Estimates, from a fitted model

Columns: ML-estimated bandgap [eV]; ML-estimated thermal conductivity [W/(m K)]; ML-estimated formation enthalpy [eV per atom]; ML-estimated highest Γ-point phonon frequency [cm⁻¹]
Cr2AsSe3 (P-3m1), 0.80 2.74 -0.57 303
Zn<sub>0.89</sub>Mo<sub>0.11</sub>S, 2.9 4.38 -0.95 369
Zr<sub>0.44</sub>Ti<sub>0.56</sub>O<sub>2</sub>, 3.6 3.64 -3.48 804
BaEr3.8B0.2Zr4O15, 5.1 1.64 -3.82 831
Ta<sub>2</sub>AgCl<sub>12</sub>, 2.4 0.75 -1.31 420
In<sub>8</sub>S<sub>3.36</sub>Te<sub>11.64</sub>, 1.2 0.64 -0.39 279
CuGa0.2In0.8Se2, 1.1 3.35 -0.53 236
K4Rb6Ti3Sn2Cl30, 2.6 0.58 -1.89 362
EuZn<sub>2</sub>ReO<sub>6</sub>, 1.5 2.96 -2.18 759
CsZn₂Cr₂H₃O₁₀, 2.4 1.57 -1.63 2000
K0.01Cs0.99EuZnS3, 2.0 1.37 -1.65 346
NaP3F10, 7.6 1.41 -2.62 858
Zn<sub>0.45</sub>Hg<sub>0.55</sub>Se, 0.73 1.04 -0.50 221
LiSb<sub>0.75</sub>As<sub>0.25</sub>S<sub>2</sub>, 1.5 1.23 -0.73 403
SbSCl<sub>0.5</sub>I<sub>0.5</sub>, 2.0 0.85 -0.46 325
Cs<sub>3</sub>Bi<sub>1.9</sub>Sb<sub>0.1</sub>Cl<sub>9</sub>, 3.1 0.298 -1.63 297
Hg3PIO4, 2.8 1.01 -1.24 967
MgGaBO4, 5.8 6.5 -2.73 1256
GaCdGeN<sub>3</sub>, 2.5 14.1 -0.31 789
SrY<sub>2</sub>Si<sub>3</sub>Se<sub>10</sub>, 2.2 0.85 -1.27 480
Rb2TaAgSe4, 2.3 0.65 -1.01 281
NaPrS<sub>3</sub>, 2.3 1.06 -1.64 391
CsZn₄Ga₅S₁₂, 3.4 1.96 -1.05 413
CeCO<sub>3</sub>F<sub>0.04</sub>Cl<sub>0.96</sub>, 3.9 2.50 -2.63 1370